## a-Sn0.48Se0.45Ge0.07
ML-r²SCAN+rVV10 results
remark: a learned potential made the glass
formation energy: -0.20 eV/atom

## As2O3 (P21), interstitial F
an ML model of the study of a defect (r²SCAN+rVV10, against HSE06's band edges, with one trapped carrier's self-interaction removed) results
remark: further charges may be stable
defect's formation energy in mid-gap, under the growth that favours it: 0.57 eV